compound & symmetry & theory & intrinsic resistivity at 300 K [μΩ-cm] \\
\hline
Zr$_{5}$Sc$_{6}$Ga$_{2}$CO$_{4}$ & R3, #146 & ML-r²SCAN & 74 \\